Learned estimates of DFT results for possibly hypothetical materials (not first-principles results):

Calculations on O$_{5}$Pb$_{3}$Ti (P2$_{1}$/m) with ML-HSE06 yield an estimated least direct gap of 3.49 eV.

With ML-r²SCAN, we obtain for GaNi$_{2}$Si$_{4}$Y$_{4}$ (C2/m) a Poisson ratio of 0.226.

Calculations on In2Mo6CN3 (Pbcm) with ML-r²SCAN yield a volume of 13.0 Å³/atom.

With ML-r²SCAN, we obtain for AlMn$_{2}$NY (Cmcm) an interband ε2 (1 eV) of 28.9.

Calculations on Al$_{4}$BaPtSn$_{2}$ (R$\bar{3}$m) with ML-r²SCAN yield an interband ε2 (3 eV) of 16.8.

Calculations on NiPt$_{5}$ (C2/m) with ML-r²SCAN yield a cohesive energy of 5.56 eV/atom.

With ML-r²SCAN, we obtain for Fe$_{4}$GaIr$_{5}$ (C2/m) a resistivity times mean free path along best axis of 15.9 ×10⁻¹⁶ Ω m².

With ML-r²SCAN+U+rVV10, we obtain for Cd$_{2}$F$_{8}$MnSr (Pbcm) a hole density of states mass of 10.6 m_e.

With ML-r²SCAN+rVV10, we obtain for Cs5AsP4Se12 (P42/m) a hole mass (along c) of 2.00 m_e.

Calculations on CoPdSnTi (I$\bar{4}$m2) with ML-r²SCAN yield a reflectance (450 nm) of 50.4 %.

Calculations on InIrRuZr (F$\bar{4}$3m) with ML-r²SCAN yield a Young's modulus of 271 GPa.

With ML-r²SCAN+rVV10, we obtain for C$_{12}$H$_{8}$ClFN$_{4}$O$_{7}$ (P$\bar{1}$) a transverse sound speed of 1.84 km/s.

With ML-r²SCAN+U, we obtain for monoclinic KRb4Co4F14 (C2/m) an estimated least direct gap of 0.91 eV.

Calculations on C$_{4}$Hf$_{3}$Hg$_{4}$Zr$_{2}$ (R$\bar{3}$m) with ML-r²SCAN yield an elastic constant (C44) of 31.5 GPa.

With ML-r²SCAN, we obtain for RhTi$_{2}$Zn (P4/mmm) an interband ε2 (0.5 eV) of 53.

Calculations on GeNi$_{6}$Pt$_{2}$ (C2/m) with ML-r²SCAN yield a spin polarisation of current of 50 %.